Learned estimates of DFT results:

When ZrScOx glass (Zr:Sc = 66:34) is calculated with ML-r2SCAN (remark: a learned potential made the glass), the dielectric constant κ (static) is 23.2.
When amorphous Zn51Mg25Sn24 oxide is calculated with ML-r2SCAN (remark: a learned potential made the glass), the dielectric constant κ (static) is 13.1.
We ran ML-r2SCAN on Ga–Ge–Te–S glass (20 at.% Ga, 31 at.% Ge, 12 at.% Te and 37 at.% S) (remark: a learned potential made the glass) and found that its dielectric constant κ (static) is 17.5.
When amorphous Si51Mg14Te35 is calculated with ML-r2SCAN (remark: a learned potential made the glass), the dielectric constant κ (static) is 13.6.
We ran ML-r2SCAN on Ga–Ge–As–Se glass (9 at.% Ga, 38 at.% Ge, 45 at.% As and 8 at.% Se) (remark: a learned potential made the glass) and found that its dielectric constant κ (static) is 20.2.
We ran ML-r2SCAN on LaTaNbOx glass (La:Ta:Nb = 52:24:24) (remark: a learned potential made the glass) and found that its dielectric constant κ (static) is 22.1.
We ran ML-r2SCAN on Ge–Te–Se glass (56 at.% Ge, 24 at.% Te and 20 at.% Se) (remark: a learned potential made the glass) and found that its dielectric constant κ (static) is 26.3.
We ran ML-r2SCAN on Ge–Sb–Te glass (19 at.% Ge, 29 at.% Sb and 52 at.% Te) (remark: a learned potential made the glass) and found that its dielectric constant κ (static) is 41.8.